- ScCo4In [P63mc]: ML-DFT (r2SCAN) estimated E_g 0.00 eV
- P63/mmc GaS(0001) on P42/mnm MgF2(101): ML-r²SCAN+rVV10 with HSE06 band edges VBO (GaS relative to MgF₂) 4.41 eV
- Ag₃ZnF₈ [P2₁, #4]: ML-hybrid DFT (HSE06) ion-clamped dielectric constant 3.11
- CdIn2SeS3 [P1], at 300 K: ML-r²SCAN+rVV10 lattice thermal conductivity κ_pure of isotopically pure material 4.6 W/m·K
- LaBa₃Sr [P2₁/m, #11], (011) facet: ML-DFT (r2SCAN) vacuum work function 2.41 eV
- CsNa₂AuO₂ [Pnnm, #58], V_Au migration, ion charge: 2, path: the easiest: ML-r²SCAN on a learned potential's paths migration energy barrier 1.16 eV
- Sr₂GaAlSe₅ [Cmc2₁, #36], Cl-for-Se substitution (Cl_Se): ML-DD-RSH-CAM (remark: further charges may be stable) (+/0) defect level above the top of the valence band 2.65 eV
- amorphous Sb60Sr29Al11 oxide: ML-DFT (r2SCAN) (remark: a learned potential made the glass) estimated bandgap with tail states 2.94 eV